amorphous Al-La-Nb-O (cation ratio Al:La:Nb = 58:34:8) by ML-r2SCAN with HSE06's shift (remark: a learned potential made the glass; this method failed a lab check) -> estimated E_g (Tauc) 4.9 eV
amorphous Ta62La38 oxynitride with 42% N by ML-r2SCAN with HSE06's shift (remark: a learned potential made the glass; this method failed a lab check) -> estimated E_g (Tauc) 3.4 eV
amorphous S15In18Te67 by ML-r2SCAN with HSE06's shift (remark: a learned potential made the glass; this method failed a lab check) -> estimated E_g (Tauc) 0.7 eV
amorphous Ba-La-O (cation ratio Ba:La = 53:47) by ML-r2SCAN with HSE06's shift (remark: a learned potential made the glass; this method failed a lab check) -> estimated E_g (Tauc) 4.1 eV
amorphous Si-B-Hf-O (cation ratio Si:B:Hf = 72:21:7) by ML-r2SCAN with HSE06's shift (remark: a learned potential made the glass; this method failed a lab check) -> estimated E_g (Tauc) 6.9 eV
amorphous La-Bi-Si-Sn-O (cation ratio La:Bi:Si:Sn = 65:14:11:10) by ML-r2SCAN with HSE06's shift (remark: a learned potential made the glass; this method failed a lab check) -> estimated E_g (Tauc) 3.9 eV
amorphous Ge40O19.8N40.2 by ML-r2SCAN with HSE06's shift (remark: a learned potential made the glass; this method failed a lab check) -> estimated E_g (Tauc) 3.1 eV
amorphous As20Bi7Te35Ge38 by ML-r2SCAN with HSE06's shift (remark: a learned potential made the glass; this method failed a lab check) -> estimated E_g (Tauc) 0.5 eV
amorphous Si-Y-Sr-O (cation ratio Si:Y:Sr = 62:19:19) by ML-r2SCAN with HSE06's shift (remark: a learned potential made the glass; this method failed a lab check) -> estimated E_g (Tauc) 6.5 eV
amorphous Ta42Ti36Bi22 oxide by ML-r2SCAN with HSE06's shift (remark: a learned potential made the glass; this method failed a lab check) -> estimated E_g (Tauc) 4.0 eV
amorphous Sc-Pb-O (cation ratio Sc:Pb = 60:40) by ML-r2SCAN with HSE06's shift (remark: a learned potential made the glass; this method failed a lab check) -> estimated E_g (Tauc) 3.2 eV
amorphous Bi-Ta-Hf-O (cation ratio Bi:Ta:Hf = 64:21:15) by ML-r2SCAN with HSE06's shift (remark: a learned potential made the glass; this method failed a lab check) -> estimated E_g (Tauc) 3.6 eV
amorphous Te-La-Hf-O (cation ratio Te:La:Hf = 65:31:4) by ML-r2SCAN with HSE06's shift (remark: a learned potential made the glass; this method failed a lab check) -> estimated E_g (Tauc) 3.8 eV
amorphous Ga65Al35 oxynitride with 30% N by ML-r2SCAN with HSE06's shift (remark: a learned potential made the glass; this method failed a lab check) -> estimated E_g (Tauc) 3.3 eV
amorphous As-Se-Bi (38 at.% Se and 10 at.% Bi, balance As) by ML-r2SCAN with HSE06's shift (remark: a learned potential made the glass; this method failed a lab check) -> estimated E_g (Tauc) 1.2 eV
amorphous Hf-Ta-Al-O (cation ratio Hf:Ta:Al = 88:8:4) by ML-r2SCAN with HSE06's shift (remark: a learned potential made the glass; this method failed a lab check) -> estimated E_g (Tauc) 5.2 eV
amorphous Al-Nb-P-O (cation ratio Al:Nb:P = 55:32:13) by ML-r2SCAN with HSE06's shift (remark: a learned potential made the glass; this method failed a lab check) -> estimated E_g (Tauc) 4.5 eV
amorphous Zr34.6O57.5N7.8 by ML-r2SCAN with HSE06's shift (remark: a learned potential made the glass; this method failed a lab check) -> estimated E_g (Tauc) 3.9 eV
amorphous Hf30.2Al5.8O53.8N10.2 by ML-r2SCAN with HSE06's shift (remark: a learned potential made the glass; this method failed a lab check) -> estimated E_g (Tauc) 4.2 eV
amorphous Se-As-S-Te (33 at.% As, 22 at.% S and 10 at.% Te, balance Se) by ML-r2SCAN with HSE06's shift (remark: a learned potential made the glass; this method failed a lab check) -> estimated E_g (Tauc) 1.4 eV
amorphous Y18.5Si10.6Al10.2O53.4N7.3 by ML-r2SCAN with HSE06's shift (remark: a learned potential made the glass; this method failed a lab check) -> estimated E_g (Tauc) 5.0 eV
amorphous Se-Ga (34 at.% Ga, balance Se) by ML-r2SCAN with HSE06's shift (remark: a learned potential made the glass; this method failed a lab check) -> estimated E_g (Tauc) 1.6 eV
amorphous As-Se-Ge-Te (38 at.% Se, 9 at.% Ge and 7 at.% Te, balance As) by ML-r2SCAN with HSE06's shift (remark: a learned potential made the glass; this method failed a lab check) -> estimated E_g (Tauc) 1.2 eV
amorphous Hf-Sc-Ti-O (cation ratio Hf:Sc:Ti = 44:29:27) by ML-r2SCAN with HSE06's shift (remark: a learned potential made the glass; this method failed a lab check) -> estimated E_g (Tauc) 4.4 eV
amorphous Pb35In24S41 by ML-r2SCAN with HSE06's shift (remark: a learned potential made the glass; this method failed a lab check) -> estimated E_g (Tauc) 1.0 eV
amorphous Te-Sb-Ge (25 at.% Sb and 6 at.% Ge, balance Te) by ML-r2SCAN with HSE06's shift (remark: a learned potential made the glass; this method failed a lab check) -> estimated E_g (Tauc) 0.5 eV
amorphous Te43Al33Si24 oxide by ML-r2SCAN with HSE06's shift (remark: a learned potential made the glass; this method failed a lab check) -> estimated E_g (Tauc) 4.0 eV
amorphous La-Zr-Sc-O (cation ratio La:Zr:Sc = 46:34:20) by ML-r2SCAN with HSE06's shift (remark: a learned potential made the glass; this method failed a lab check) -> estimated E_g (Tauc) 5.2 eV
amorphous Al29La8B5O48.2N9.9 by ML-r2SCAN with HSE06's shift (remark: a learned potential made the glass; this method failed a lab check) -> estimated E_g (Tauc) 5.1 eV
amorphous Al-In-Si-O (cation ratio Al:In:Si = 63:20:17) by ML-r2SCAN with HSE06's shift (remark: a learned potential made the glass; this method failed a lab check) -> estimated E_g (Tauc) 4.2 eV
amorphous Y57K27Na16 oxide by ML-r2SCAN with HSE06's shift (remark: a learned potential made the glass; this method failed a lab check) -> estimated E_g (Tauc) 4.4 eV
amorphous Ge62S19Se19 by ML-r2SCAN with HSE06's shift (remark: a learned potential made the glass; this method failed a lab check) -> estimated E_g (Tauc) 0.6 eV